ML-RPBE predicts that the (111) surface of MgPdPt2 [P4/mmm] has an E_ads of OH (RPBE) of 0.25 eV. ML-r2SCAN+rVV10 predicts that AlIn4GaAs6 [R-3] has a predicted energy gap of 0.32 eV. ML-r²SCAN gives K6La2AlWI3N14 [Cm] a bulk modulus of 40.0 GPa. ML-r2SCAN with HSE06 band edges predicts that the V(Si) defect in MgSiSe3 [C2/c] (remark: further charges may be stable) has a (+1/0) charge transition level above the VBM of 0.50 eV. ML-r2SCAN with HSE06's shift gives amorphous La–Mg–Hf–Zr–O (17.1 at.% La, 13.4 at.% Mg, 8.1 at.% Hf, 2 at.% Zr and 59.3 at.% O) (remark: a learned potential made the glass; this method failed a lab check) a predicted optical gap E_opt from Tauc extrapolation of 5.32 eV. ML-r²SCAN gives amorphous Si70Nb30 (remark: a learned potential made the glass) a formation energy E_f of -0.04 eV per atom. ML-r²SCAN predicts that the (0001) surface of Ca2AlRhO5 [P63/mcm] has an E_vac − E_VBM of 3.80 eV. ML-r2SCAN+rVV10 with HSE06 band edges gives Fm-3m KBr(100) on I-42d CuGaSe2(110), fit 2 a VBM of KBr relative to CuGaSe2 of -2.02 eV. ML-r²SCAN predicts that amorphous Hf51Co20Ti14Si15 (remark: a learned potential made the glass) has a mass density ρ_m of 11.01 g/cc. ML-HSE06 predicts that ThHf2O6 [C2/c] (remark: without LO-TO splitting) has a maximum zone-center phonon frequency (no LO-TO splitting) of 748 1/cm. ML-r²SCAN gives Nb3MnO [P4/mmm] a ΔH_f of -0.81 eV per atom. ML-r2SCAN+rVV10 gives the (331) surface of Fr2PdBr6 [Fm-3m] a surface formation energy of 0.21 J m-2. ML-r2SCAN+rVV10 with HSE06 band edges predicts that Al3Sc(111) on NaF(001) (rock salt structure) has an electron barrier height of 2.82 eV. ML-r2SCAN+rVV10 with HSE06 band edges gives trigonal GeO2(10-11) grown on orthorhombic BaTiO3(010) a VBM of GeO2 relative to BaTiO3 of -1.55 eV. ML-r2SCAN+rVV10 gives the (10-11) surface of K3BSb2O8 [P-3m1] a surface formation energy of 0.51 J m-2. ML-r²SCAN predicts that Zn3(PSe4)2·4H2O [P-1] has a bulk modulus of 14.5 GPa.